Machine-learning estimates for known or invented materials:

ML-r2SCAN meta-GGA run on Er2Ir2Ga (space group P2/m) finished: crystal density = 13.2 g/cm^3
ML-r2SCAN meta-GGA run on RbAs4F13 (space group I-4) finished: ionic dielectric constant = 7.4
ML-r2SCAN meta-GGA run on ScP7 (space group P21/c) finished: stiffness matrix element C44 = 51.8 GPa
ML-r2SCAN meta-GGA run on FrCs6Mg9InH28 (space group Pc) finished: predicted band-gap deformation potential dE_g/d ln V = -1.77 eV